Within ML-r²SCAN+rVV10 with HSE06 band edges, Pm-3m RuAl(100) on Cmcm BaZnOS(011), fit 3 (remark: this method failed a lab check) is found to have an n-type barrier height of 1.45 eV.